PdS2 in Fd-3m (at 300 K) was studied in ML-DFT-r2SCAN, where its frequency below which phonons contribute 50% of κ_L equals 52.2 cm^-1.